crystal	theory	specific mass [g/cm3]
amorphous Si59Al32Y9 oxide	an ML model of a learned potential	2.6
amorphous As₅₅Ga₉Sb₁₅Te₂₁	an ML model of a learned potential	5.3
amorphous Si₀.₉₂La₀.₀₈OxNy (N/(N+O) = 0.17)	an ML model of a learned potential	2.7
amorphous Y₀.₅₇Si₀.₃₈Ti₀.₀₅OxNy (N/(N+O) = 0.24)	an ML model of a learned potential	4.3
amorphous As₁₂Ge₇S₂₈Se₅₃	an ML model of a learned potential	3.5
amorphous As₇S₁₀Sb₁₀Te₇₃	an ML model of a learned potential	5.6
amorphous Ga6Sb13Se81	an ML model of a learned potential	4.6
amorphous Ga73La27 oxynitride with 9% N	an ML model of a learned potential	4.9
amorphous Sb₀.₃S₀.₇	an ML model of a learned potential	3.7
amorphous Y₂O₃-SiO₂-MgO-Al₂O₃ (36.6 mol% Y₂O₃, 12.7 mol% MgO and 4.2 mol% Al₂O₃, balance SiO₂)	an ML model of a learned potential	4.1
amorphous As₂₀Ga₇Se₇₃	an ML model of a learned potential	4.3
amorphous Ta₀.₅₂Si₀.₄₈OxNy (N/(N+O) = 0.22)	an ML model of a learned potential	5.1
amorphous Ga₇Sb₉Se₇₃Si₁₁	an ML model of a learned potential	4.2
amorphous SiO₂-SrO-Ta₂O₅ (36.3 mol% SrO and 9.9 mol% Ta₂O₅, balance SiO₂)	an ML model of a learned potential	4.2
amorphous Ge25Te75	an ML model of a learned potential	5.3
amorphous As oxynitride with 40% N	an ML model of a learned potential	4.0
amorphous Si86Y11Ta3 oxide	an ML model of a learned potential	2.6
amorphous Ge22Ga8Te70	an ML model of a learned potential	5.3
amorphous Al₂O₃/Sc₂O₃-doped SiO₂ (12.5 mol% Al₂O₃ and 6.5 mol% Sc₂O₃)	an ML model of a learned potential	2.4
amorphous Sc35Al35La30 oxide	an ML model of a learned potential	4.5
amorphous Ga₁₁Sb₄₁Si₅Te₄₃	an ML model of a learned potential	5.7
amorphous Al48Ta23La19Ge10 oxide	an ML model of a learned potential	5.2
amorphous Ti₀.₅₄Si₀.₄₆OxNy (N/(N+O) = 0.4)	an ML model of a learned potential	3.6
amorphous As₄₅Ge₁₇Se₃₂Te₆	an ML model of a learned potential	4.5
amorphous La₀.₄₂Ta₀.₃₂Si₀.₂₆OxNy (N/(N+O) = 0.11)	an ML model of a learned potential	6.1
amorphous Si₀.₉₂La₀.₀₈OxNy (N/(N+O) = 0.15)	an ML model of a learned potential	2.7
amorphous Ga₃₇S₅₃Si₁₀	an ML model of a learned potential	3.2
amorphous Ga₅₄S₄₆	an ML model of a learned potential	3.8
amorphous Si₀.₆₆Ta₀.₃₄OxNy (N/(N+O) = 0.11)	an ML model of a learned potential	4.0
amorphous Y60Al33Ti7 oxynitride with 27% N	an ML model of a learned potential	4.4
amorphous Ge₃₁Se₄₉Te₂₀	an ML model of a learned potential	4.4
amorphous La₀.₆₄Si₀.₃₆OxNy (N/(N+O) = 0.38)	an ML model of a learned potential	5.3